Machine-learning estimates, not calculations

Task: estimate the surrogate HSE06 result for Te_C + V_C complex in the -2 charge state in diamond.
Answer: migration enthalpy 10.42 eV

Q: What does ML-predicted r2SCAN give for interstitial tellurium diffusion in BAs [F-43m] (zinc-blende, charge 0)?
A: The activation energy for migration is 1.7 eV.

Q: What does ML-predicted r2SCAN give for I_Rh + V_Rh complex in Rh (fcc)?
A: The activation energy for migration is 1.68 eV.

Task: estimate the estimated r2SCAN result for Fe migration by the interstitial mechanism in In2O3 [Ia-3] (bixbyite, charge +1).
Answer: migration enthalpy 0.67 eV

Task: estimate the estimated HSE06 result for vacancy-mediated Hf diffusion in SiC [P63mc] (4H, on C's site, paired with a vacancy of C, charge -2).
Answer: migration barrier 4.39 eV

Q: What does surrogate r2SCAN give for As interstitial with charge +5 in GeO2 [P42/mnm] (rutile)?
A: The long-range migration barrier is 1.22 eV.

Q: What does ML-predicted r2SCAN give for interstitial tantalum diffusion in CaF2 [Fm-3m] (fluorite-type, charge +2)?
A: The activation energy for migration is 2.27 eV.

Q: What does surrogate r2SCAN give for Te on O moving with a neighbouring V_O carrying total charge +2 in HfO2 (monoclinic)?
A: The diffusion barrier is 2.92 eV.

Q: What does ML-estimated HSE06 give for the +2 state of Hf_i in Y2O3 [Ia-3] (bixbyite)?
A: The migration barrier is 2.11 eV.

Task: estimate the ML-estimated r2SCAN result for Fe migration by the interstitial mechanism in Al2O3 [C2/m] (θ-phase, charge +2).
Answer: migration barrier 0.58 eV

Q: What does ML-predicted r2SCAN give for Fe migration by the interstitial mechanism in YOF [R-3m] (rhombohedral, charge +2)?
A: The migration barrier is 2.16 eV.

Task: estimate the ML-estimated r2SCAN result for Fe_int with charge 0 in GaN (wurtzite).
Answer: migration enthalpy 0.88 eV

Task: estimate the ML-r2SCAN result for Ga migration by the vacancy mechanism in HfSiO4 [I41/amd] (zircon-type, on O's site, paired with a vacancy of O, charge +1).
Answer: migration enthalpy 3.29 eV

Q: What does estimated r2SCAN give for the +1 state of P_Se with a neighbouring V_Se in ZnSe (zinc-blende)?
A: The long-range migration barrier is 1.65 eV.

Task: estimate the ML-estimated r2SCAN result for the interstitial Pd atom [0] in LiTaO3 (rhombohedral).
Answer: migration barrier 0.64 eV

Task: estimate the ML-r2SCAN result for the +1 state of vacancy-mediated Re_Ga (V_Ga partner) in GaSb [F-43m] (zinc-blende).
Answer: long-range migration barrier 1.88 eV

Q: What does ML-predicted r2SCAN give for Fe migration by the interstitial mechanism in Si [Fd-3m] (diamond-cubic, charge +2)?
A: The diffusion barrier is 0.72 eV.

Q: What does surrogate r2SCAN give for interstitial K atoms with charge +1 in zinc-blende InP?
A: The migration enthalpy is 1.14 eV.

Q: What does surrogate r2SCAN give for interstitially diffusing As in charge state +3 in ZrSiO4 [I41/amd] (zircon-type)?
A: The hopping barrier for long-range diffusion is 1.32 eV.

Task: estimate the ML-estimated HSE06 result for N migration by the vacancy mechanism in ZrO2 [P42/nmc] (tetragonal, on O's site, paired with a vacancy of O, charge -1).
Answer: migration barrier 2.61 eV

Task: estimate the ML-r2SCAN result for Cr_i carrying total charge +2 in Ga2O3 [C2/m] (β-phase).
Answer: energy barrier for diffusion (excluding formation) 0.73 eV